* BeTiO3 in I-42d, temperature: 300: ML-r2SCAN+rVV10 mean lattice thermal conductivity with one isotope of each element at 300 K by the Boltzmann equation in r2SCAN 19 W/(m K)
* Sc2SnO4 in P21/c: ML-r2SCAN mean lattice thermal conductivity with one isotope of each element at 300 K by the Boltzmann equation in r2SCAN 3.2 W/(m K)
* AuSc2GaO5 in P-6m2, 300 K: ML-r2SCAN isotopically pure lattice thermal conductivity 17 W/(m K)
* Na2HgSiS4 in Pmn21, 300 K: ML-r2SCAN isotopically pure lattice thermal conductivity 0.8 W/(m K)